# Machine-learning estimates for real and hypothetical materials

Crystal  Symmetry  Functional  Remark  Estimated band-gap energy [eV]
NdNi10Sn3Ge4  P3  ML-DFT-r2SCAN  4f levels left out  0.0
Mg3Si2Sn4O15  C2  ML-DFT-r2SCAN  -  3.3
Ag3Au6Zn  P2_1/m  ML-DFT-r2SCAN  -  0.0
Y16Mo15O48Te  P-1  ML-r2SCAN+U  -  1.5
Pd3AuAl4  R3  ML-DFT-r2SCAN  -  0.0
CaCdO2  R-3m  ML-DFT-r2SCAN  -  2.5
CaAl3C2N  P6_3/mmc  ML-TASK  -  1.6
Na2Ag3Br8  Cc  ML-DFT-r2SCAN  -  0.0